Output of a DFT surrogate:

P-62m CaP (10-10) deposited on I4₁22 CdAs₂ (110) by ML-r2SCAN+rVV10 (remark: this method failed a lab check) → work of separation (WoS) 1.33 J m-2
Im-3m Fe(111) on P4mm BaTiO3(100) by ML-r2SCAN+rVV10 (remark: this method failed a lab check) → work of separation (WoS) 2.53 J m-2